Surrogate-model predictions

crystal  theory  remark  work of separation W_sep [J/m2]
orthorhombic LaAsTe(001)/orthorhombic In4Se3(100) interface  estimated r²SCAN+rVV10  -  0.95
Pmmm KAuO2(001) on R-3 Ba2BiSbO6(0001)  estimated r²SCAN+rVV10  -  0.6
cubic GaP(110)/loellingite FeAs2(010) interface  estimated r²SCAN+rVV10  -  1.6
hexagonal Sr(10-11)/cubic ScAl3(100) interface  estimated r²SCAN+rVV10  -  1.66
orthorhombic Zr3AlN(001)/hexagonal Hf5Al3N(10-11) interface  estimated r²SCAN+rVV10  -  3.1
cubic BP(110)/orthorhombic RbO(011) interface  estimated r²SCAN+rVV10  -  0.53
rhombohedral RbLaSe2(0001)/trigonal CaSb2O6(10-12) interface  estimated r²SCAN+rVV10  -  0.47
cubic Mo3Ga(100)/rhombohedral RbSmS2(0001) interface  estimated r²SCAN+rVV10  this method failed a lab check: work of separation  0.41
NbN(110) covered by Li(110)  estimated r²SCAN+rVV10  this method has passed no lab check, and failed one on pairs that react  2.51
cubic Ir(100)/monoclinic Pt3Si(10-1) interface  estimated r²SCAN+rVV10  -  4.26
cubic TiN(100)/PbFCl-type LaSF(001) interface  estimated r²SCAN+rVV10  this method failed a lab check: work of separation  0.94
P42/mnm Ti2N(111) on P6/mmm La10Si8O3(10-10)  estimated r²SCAN+rVV10  -  2.76